Formula; Symmetry; System; Theory; Remark; Result
Co4In4S9Se3Ti4; P21, #4; -; ML-r2SCAN+rVV10; -; mean electron effective mass 3 electron masses
AsBe2P3Si2; C2, #5; O dopant on a P site (O(P)), defect formation energy minimized over growth conditions; ML-r2SCAN with HSE06 band edges; further charges may be stable; formation energy with Fermi level in mid gap 3.0 eV
amorphous In66W12Al12Si10 oxide; -; -; ML-r2SCAN+rVV10; a learned potential made the glass; Young's modulus 96 GPa
Ca2ZnN2 (001) on a LaVO4 (011) substrate; -; -; ML-r2SCAN+rVV10; this method failed a lab check; work of separation 0.8 J/m²
ML ZrNCl/Bi (0001); -; -; ML-r2SCAN+rVV10; -; unrelaxed work of separation 0.2 J/m²
ZnMg3 on amorphous HfO2; -; -; ML-DFT-r2SCAN; "a learned potential made the glass; this method failed a lab check"; effective work function 3.3 eV
Ba2HfO4; I4/mmm, #139; (103) facet; ML-DFT-r2SCAN; -; surface energy 1.1 J/m²
Ti; P63/mmc; dilute Al solute; ML-DFT-r2SCAN; -; heat of solution from its element -1.0 eV